Machine-learning estimates for real and hypothetical materials (not simulated directly).

ML-DFT (r2SCAN) gives AgSiMoO6 (C2/c, monoclinic) (T = 300 K) a heat capacity at constant volume (C_v) of 2.60 MJ/(m³ K).
ML-r2SCAN+U gives NiVO(PO4)2 (Pnma) a conduction-band density-of-states effective mass of 5.1 m_0.